Formula, Space group, Method, Hole effective mass m_p* [m0]
potassium copper antimonide (K5CuSb2), R-3m, ML-r²SCAN+rVV10, 2.74
Zr3Ti2At5S10Br5, Pmm2, ML-r²SCAN+rVV10, 1.10
Ca5N2Te2, C2/m, ML-r²SCAN, 0.95
SrMgGa2Te4S, I422, ML-r²SCAN+rVV10, 0.62
Gd3BiO4Br4, Amm2, ML-r²SCAN, 2.09
Mg9ZnO10, C2/m, ML-r²SCAN, 2.52
Y2Fe6MoO13, P21/c, ML-r²SCAN+U, 11.6
Ag3TaTe3O, R3m, ML-r²SCAN+rVV10, 0.49
neptunium iron oxide (Np2Fe4O9), Pbam, ML-r²SCAN+U, 18.0
C12H38B4N2O6, P-1, ML-r²SCAN+rVV10, 15.2
Tl2CeNpS4, P2/m, ML-r²SCAN+rVV10, 11.9
mercury molybdenum oxide (Hg2Mo2O7), P2/c, ML-r²SCAN, 1.83